# Neural-network predictions (not simulated directly)

* CdSiAsP [I212121], Li on Cd's site: ML-hybrid DFT (HSE06) (remark: further charges may be stable) (0/−) defect level below the bottom of the conduction band 1.84 eV